Estimated by a model fitted to DFT

According to surrogate r2SCAN+rVV10, Sc3InN(110) with an Al(111) overlayer has a work of separation (WoS) of 1.81 J/m2.
According to surrogate r2SCAN+rVV10, Fm-3m Au(100) on I41/amd Mo2N(100) has a work of separation (WoS) of 3.07 J/m2.
According to surrogate r2SCAN+rVV10, Pnma Ni2Si(001) on Im-3m Li(100) has a work of separation (WoS) of 2.61 J/m2.
According to surrogate r2SCAN+rVV10, Fm-3m KI(110) on R-3m KPrS2(10-14) has a work of separation (WoS) of 0.29 J/m2.
At the surrogate r2SCAN+rVV10 level, P63/mmc NiSb(0001) on P-3c1 Mg4Nb2O9(0001) (remark: this method failed a lab check: work of separation) shows a work of separation (WoS) of 1.09 J/m2.
According to surrogate r2SCAN+rVV10, Zr5Al3C(10-11) with a Ti3AlN(110) overlayer has a work of separation (WoS) of 3.73 J/m2.
At the surrogate r2SCAN+rVV10 level, Fm-3m Tl2PtCl6(100) on I222 Ag2BaSnS4(001) shows a work of separation (WoS) of 0.4 J/m2.
At the surrogate r2SCAN+rVV10 level, P63/mmc Hf(0001) on I4/mcm Zr2Ni(101) shows a work of separation (WoS) of 3.41 J/m2.
At the surrogate r2SCAN+rVV10 level, monoclinic Al2O3(100) with an Al(110) overlayer (remark: this method failed a lab check: work of separation) shows a work of separation (WoS) of 0.45 J/m2.
At the surrogate r2SCAN+rVV10 level, Pm-3m BaMoO3(100) on Pnma SrZnO2(001) (remark: this method failed a lab check: work of separation) shows a work of separation (WoS) of 1.79 J/m2.
According to surrogate r2SCAN+rVV10, Au(110) with an IrGe(001) overlayer has a work of separation (WoS) of 2.28 J/m2.
According to surrogate r2SCAN+rVV10, Ni(111) with a Be(10-10) overlayer has a work of separation (WoS) of 4.54 J/m2.
At the surrogate r2SCAN+rVV10 level, MgF2(110) with a ZnTe(110) overlayer shows a work of separation (WoS) of 0.22 J/m2.
According to surrogate r2SCAN+rVV10, La2Sn2O7(100) with a CaHBr(001) overlayer has a work of separation (WoS) of 0.5 J/m2.
At the surrogate r2SCAN+rVV10 level, Bi2Te2Se(0001) with a TiSi2(010) (Fddd) overlayer (remark: this method failed a lab check: work of separation) shows a work of separation (WoS) of 0.69 J/m2.
According to surrogate r2SCAN+rVV10, LaBi(100) with a TiSe2(0001) overlayer has a work of separation (WoS) of 0.76 J/m2.